NaO₆Si₂Y (#14); ML-r2SCAN shifted to the HSE06 gap; direct optical absorption onset E_onset at 1 μm⁻¹ 7.2 eV
BeF₆HoTl (#11); ML-r2SCAN shifted to the HSE06 gap; direct optical absorption onset E_onset at 1 μm⁻¹ 6.8 eV
SrCdB8O14 (Pmn21); ML-r2SCAN shifted to the HSE06 gap; direct optical absorption onset E_onset at 1 μm⁻¹ 7.0 eV
(C10H10N2Cl)(PF6) (C2/m); ML-r2SCAN+rVV10 shifted to the HSE06 gap; direct optical absorption onset E_onset at 1 μm⁻¹ 4.6 eV
H₆KLaRb₂ (#225); ML-r2SCAN shifted to the HSE06 gap; direct optical absorption onset E_onset at 1 μm⁻¹ 3.9 eV
O₆S₂U (#14); ML-r2SCAN shifted to the HSE06 gap; direct optical absorption onset E_onset at 1 μm⁻¹ 3.3 eV
Y4H14F5O2Sc (Ibam); ML-r2SCAN+rVV10 shifted to the HSE06 gap; direct optical absorption onset E_onset at 1 μm⁻¹ 3.6 eV
Na2V4Sn3Mo4Se16 (P-1); ML-r2SCAN shifted to the HSE06 gap; direct optical absorption onset E_onset at 1 μm⁻¹ 1.1 eV
MgO₂V (#123); ML-r2SCAN+U shifted to the HSE06 gap; direct optical absorption onset E_onset at 1 μm⁻¹ 3.9 eV
C10H15N9Cu (P-1); ML-r2SCAN+rVV10 shifted to the HSE06 gap; direct optical absorption onset E_onset at 1 μm⁻¹ 3.9 eV
AgBe₄InMnPo₂Te₆ (#82); ML-r2SCAN+rVV10 shifted to the HSE06 gap; direct optical absorption onset E_onset at 1 μm⁻¹ 1.8 eV
RbK2Ho(VO4)2 (P-3m1); ML-r2SCAN shifted to the HSE06 gap; direct optical absorption onset E_onset at 1 μm⁻¹ 5.1 eV
AlO₃Sb (#160); ML-r2SCAN shifted to the HSE06 gap; direct optical absorption onset E_onset at 1 μm⁻¹ 4.8 eV
ZnP4O12 (P21); ML-r2SCAN+U shifted to the HSE06 gap; direct optical absorption onset E_onset at 1 μm⁻¹ 3.2 eV
N₄TiZr₂ (#19); ML-r2SCAN shifted to the HSE06 gap; direct optical absorption onset E_onset at 1 μm⁻¹ 1.9 eV
K3GdI3Cl3 (R3); ML-r2SCAN+rVV10 shifted to the HSE06 gap; direct optical absorption onset E_onset at 1 μm⁻¹ 4.7 eV